Learned estimates of DFT results for materials that may not exist (not simulated directly):

Cs5Ag5ZnAs4 (P2/m) / ML-r²SCAN / κL (avg., isotopically pure, 300 K, r2SCAN-BTE) 0.44 W/mK
Mg6InVO8 (Fmmm) / ML-HSE / estimated electronic band gap 0.84 eV